Estimated by a model fitted to DFT

According to surrogate r2SCAN+rVV10, a cubic indium arsenide (110)/titanium dioxide (101) (I4_1/amd) stack has a work per unit area to separate the interface into two free surfaces of 0.27 J/m2.

At the surrogate r2SCAN+rVV10 level, a cubic AuZn(111)/cubic ceria(111) stack (remark: this method failed a lab check: work of separation) shows a work per unit area to separate the interface into two free surfaces of 1.42 J/m2.

At the surrogate r2SCAN+rVV10 level, a zinc-blende zinc telluride (110)/skutterudite iridium triarsenide (110) stack shows a work per unit area to separate the interface into two free surfaces of 1.05 J/m2.

According to surrogate r2SCAN+rVV10, a C15 YRh2(100)/tetragonal copper zinc germanium sulfide (001) stack (remark: this method failed a lab check: work of separation) has a work per unit area to separate the interface into two free surfaces of 2.45 J/m2.

At the surrogate r2SCAN+rVV10 level, a cubic cobalt aluminide (110)/monoclinic tantalum ditelluride (20-1) stack shows a work per unit area to separate the interface into two free surfaces of 1.12 J/m2.

At the surrogate r2SCAN+rVV10 level, a palmierite-type strontium orthovanadate (01-12)/cubic gadolinium oxide (110) stack shows a work per unit area to separate the interface into two free surfaces of 1.62 J/m2.

According to surrogate r2SCAN+rVV10, a L12 trinickel silicide (110)/cubic YPd3(100) stack has a work per unit area to separate the interface into two free surfaces of 3.61 J/m2.

According to surrogate r2SCAN+rVV10, Cmcm NiB(010) on I-4 Ni3P(100) has a work per unit area to separate the interface into two free surfaces of 3.26 J/m2.

At the surrogate r2SCAN+rVV10 level, C2/c SrSiO3(11-1) on P21/c Pb2O3(10-2) shows a work per unit area to separate the interface into two free surfaces of 0.73 J/m2.

At the surrogate r2SCAN+rVV10 level, Pc Ag2ZnSiO4(010) on I-42d AgInSe2(110) shows a work per unit area to separate the interface into two free surfaces of 0.7 J/m2.

According to surrogate r2SCAN+rVV10, a cubic ZrRh3(110)/orthorhombic barium magnesium fluoride (010) stack (remark: this method failed a lab check: work of separation) has a work per unit area to separate the interface into two free surfaces of 1.14 J/m2.

According to surrogate r2SCAN+rVV10, Pmmn TaNi3(010) on Fm-3m Ir(110) has a work per unit area to separate the interface into two free surfaces of 5.49 J/m2.

According to surrogate r2SCAN+rVV10, Pca21 ZrO2(110) on I-43d Bi4Ge3O12(110) has a work per unit area to separate the interface into two free surfaces of 1.79 J/m2.

At the surrogate r2SCAN+rVV10 level, a cubic iron(110)/tetragonal scandium phosphate (110) stack (remark: this method failed a lab check: work of separation) shows a work per unit area to separate the interface into two free surfaces of 1.01 J/m2.

According to surrogate r2SCAN+rVV10, a rhombohedral zinc hexafluorostannate (01-12)/tetragonal Ag2BaGeS4(110) stack has a work per unit area to separate the interface into two free surfaces of 0.4 J/m2.

At the surrogate r2SCAN+rVV10 level, a triclinic HZO(001) [baddeleyite (001)]/tetragonal hafnium oxide (001) stack shows a work per unit area to separate the interface into two free surfaces of 3.51 J/m2.

At the surrogate r2SCAN+rVV10 level, the calcium(111)–dimolybdenum boride (101) interface (remark: this method has passed no lab check, and failed one on pairs that react) shows a reversible work per unit area to separate the interface into two free surfaces of 2.48 J/m2.

According to surrogate r2SCAN+rVV10, a body-centered tetragonal indium(001)/scheelite calcium tungstate (101) stack (remark: this method failed a lab check: work of separation) has a work per unit area to separate the interface into two free surfaces of 0.44 J/m2.

At the surrogate r2SCAN+rVV10 level, an anti-ThCr2Si2-type Gd2BiO2(001)/MAX-phase Ti2GaN(0001) stack shows a work per unit area to separate the interface into two free surfaces of 3.18 J/m2.

According to surrogate r2SCAN+rVV10, a tetragonal PaAs2(001)/cubic rubidium oxide (111) stack (remark: this method failed a lab check: work of separation) has a work per unit area to separate the interface into two free surfaces of 0.4 J/m2.

At the surrogate r2SCAN+rVV10 level, Cmcm CrB(111) on Im-3m W(110) shows a work per unit area to separate the interface into two free surfaces of 5.39 J/m2.

According to surrogate r2SCAN+rVV10, P4/mbm V3B2(100) on Fm-3m Pt(111) has a work per unit area to separate the interface into two free surfaces of 5.65 J/m2.

According to surrogate r2SCAN+rVV10, a tetragonal barium molybdate (101)/cubic rubidium iodide (110) stack has a work per unit area to separate the interface into two free surfaces of 0.45 J/m2.

According to surrogate r2SCAN+rVV10, P63/mmc Pt2Si3(10-10) on Cmme Pb2OClF(010) (remark: this method failed a lab check: work of separation) has a work per unit area to separate the interface into two free surfaces of 0.43 J/m2.

According to surrogate r2SCAN+rVV10, a tetragonal CuAu(101)/tetragonal tantalum arsenide (001) stack has a work per unit area to separate the interface into two free surfaces of 3.73 J/m2.

At the surrogate r2SCAN+rVV10 level, P6/mmm YSi2(11-20) on Fm-3m Ir(111) shows a work per unit area to separate the interface into two free surfaces of 3.89 J/m2.

At the surrogate r2SCAN+rVV10 level, a tetragonal Sr2Nb5O9(001)/cubic calcium sulfide (100) stack (remark: this method failed a lab check: work of separation) shows a work per unit area to separate the interface into two free surfaces of 1.62 J/m2.

According to surrogate r2SCAN+rVV10, P42/nmc ZrO2(101) on Pmn21 Cu2ZnSiS4(010) has a work per unit area to separate the interface into two free surfaces of 0.8 J/m2.

At the surrogate r2SCAN+rVV10 level, a hexagonal chromium aluminum carbide (10-10)/tetragonal VNi3(101) stack shows a work per unit area to separate the interface into two free surfaces of 3.88 J/m2.

According to surrogate r2SCAN+rVV10, a tetragonal tin dioxide (110)/tetragonal digallium pentatelluride (100) stack has a work per unit area to separate the interface into two free surfaces of 0.52 J/m2.

According to surrogate r2SCAN+rVV10, an orthorhombic La2TiO5(001)/cubic lithium telluride (111) stack has a work per unit area to separate the interface into two free surfaces of 1.05 J/m2.

At the surrogate r2SCAN+rVV10 level, Fd-3m ZrW2(110) on Fm-3m Au(100) shows a work per unit area to separate the interface into two free surfaces of 4.23 J/m2.